Estimates for ideal, clean interfaces

WB(110) with an Ag(111) overlayer; ML-predicted r2SCAN+rVV10 (remark: this method has passed no lab check, and failed one on pairs that react); interfacial work of separation: 2.2 J m⁻²
I222 Ag2BaSnSe4(010) on Fdd2 Ag2O3(110); ML-predicted r2SCAN+rVV10; interfacial work of separation: 1.7 J m⁻²
P-3m1 Zr5Te6(10-10) on Fm-3m Co2FeSi(111); ML-predicted r2SCAN+rVV10; interfacial work of separation: 2.87 J m⁻²
C54-structured TiSi<sub>2</sub>(001) with a Ba(110) overlayer; ML-predicted r2SCAN+rVV10 (remark: this method has passed no lab check, and failed one on pairs that react); interfacial work of separation: 1.63 J m⁻²
I4/mmm K2HgO2(001) on R-3m NaRhO2(10-14); ML-predicted r2SCAN+rVV10; interfacial work of separation: 0.42 J m⁻²
Nb<sub>3</sub>Sn(110) on HfW<sub>2</sub>(110); ML-predicted r2SCAN+rVV10; interfacial work of separation: 6.88 J m⁻²
Fm-3m Co2FeAl(110) on Cmc21 HfGeTe4(010); ML-predicted r2SCAN+rVV10 (remark: this method failed a lab check: work of separation); interfacial work of separation: 1.03 J m⁻²
Immm V3B4(110) on P6/mmm AlB2(10-12); ML-predicted r2SCAN+rVV10; interfacial work of separation: 3.95 J m⁻²